ML-r2SCAN+rVV10 predicts that amorphous Si60Zn17Cu15In8 oxide (remark: a learned potential made the glass) has a formation energy of -2.5 eV/atom. ML-r2SCAN+D3 predicts that amorphous Te8Si7S50Se35 (remark: a learned potential made the glass) has a predicted gap without tail states of 1.8 eV. ML-r2SCAN+rVV10 predicts that a-Hf–Ga–Ag–Se (32 at.% Hf, 26 at.% Ga, 14 at.% Ag and 28 at.% Se) (remark: a learned potential made the glass) has a formation energy of -0.6 eV/atom. ML-r2SCAN predicts that Sc2MoN [P4mm, tetragonal] has a resistivity at 300 K of 28 μΩ cm. ML-r2SCAN+rVV10 gives Mo(110) on TaN-ended Ta2N(10−11) (ε-Fe2N structure) (remark: this method failed a lab check) a work of separation of 3.8 J/m². ML-r2SCAN predicts that BaSc2Pt3 [P6/mmm, hexagonal] has a bulk modulus of 99 GPa. ML-r2SCAN+rVV10 with HSE06 band edges gives LaMg3 (110) [Fm-3m] on top of SrN2O6 (100) [Pa-3] (remark: this method failed a lab check) an electron barrier of 0.6 eV. ML-r2SCAN gives amorphous Fe67B18Ti4W11 (remark: a learned potential made the glass) a formation energy of 0.1 eV/atom. ML-r2SCAN+D4 predicts that the (010) surface plane of YSBr [Pmmn, orthorhombic] has an ionization potential of 7.1 eV. ML-r2SCAN predicts that Y5Sn3 on top of CdS (000-1) has an interface energy of -2.1 J/m². ML-r2SCAN predicts that CoRh on amorphous ZrO2 with 4.5 O/nm² between them (remark: a learned potential made the glass; this method failed a lab check) has an effective work function of 5.2 eV. ML-r2SCAN+rVV10 predicts that a-Si0.462C0.538:H (22 at.% H, 2.175 g/cc) (remark: a learned potential made the glass) has a Young's modulus of 160 GPa. ML-r2SCAN predicts that LiCeSn [P63mc, hexagonal] has a plasma frequency of 0.6 eV. ML-r2SCAN+rVV10 gives BaAl2Se4 [Cccm, orthorhombic] a predicted band gap of 3.5 eV. ML-r2SCAN gives ordered Mg0.5Zn0.5Se0.5S0.5 [P3m1, trigonal] an electronic permittivity of 4.9. an ML model of the study of a defect (r2SCAN, against HSE06's band edges, with one trapped carrier's self-interaction removed) predicts that a ruthenium dopant on a niobium site (Ru(Nb)) in α-bismuth niobate (remark: further charges may be stable) has a defect's formation energy in mid-gap, under the growth that favours it of 0.3 eV. ML-r2SCAN with HSE06 band edges gives a silicon dopant on a sulfur site (Si(S)) in ZnP2S6 [C2/c, monoclinic] (in the growth that favours it most) (remark: further charges may be stable) a formation energy with Fermi level in mid gap of 3.2 eV. ML-r2SCAN+rVV10 with HSE06 band edges gives RuAl(110) on LiTaO3(11−20) (lithium niobate structure) an electron barrier of 1.5 eV. ML-r2SCAN+rVV10 gives BL PtNi2TeS (remark: this method failed a lab check) a work of separation of 0.51 J/m². ML-PBEsol+SOC gives ZrPoTe [P4/nmm, tetragonal] a resistivity at 300 K of 65 μΩ cm. ML-r2SCAN+rVV10 predicts that C9H14Cl2O2S [P-1, triclinic] has an electron effective mass of 7 m_e. ML-r2SCAN gives Zr4Ni3Pt16Au3 [Pmm2] a plasma frequency of 3.2 eV. ML-r2SCAN+rVV10 gives amorphous aluminum yttrium oxide (Al0.51Y0.49O1.5) (remark: a learned potential made the glass) a Young's modulus of 121 GPa. ML-HSE06+SOC predicts that the junction between In0.6875Ga0.3125As0.1875P0.8125 and Mg0.75Cd0.25S on GaAs(110) (remark: this method failed a lab check) has an electron barrier from the first layer into the second of 0.3 eV.